Machine-learning estimates, not calculations

ML-HSE06 run on alpha-Al2O3 [R-3c], Fe on Al's site next to interstitial C finished: binding energy (Fe_Al^{1-} + C_i^{2-} → (Fe_Al-C_i)^{3-}, positive means attraction) = 0.28 eV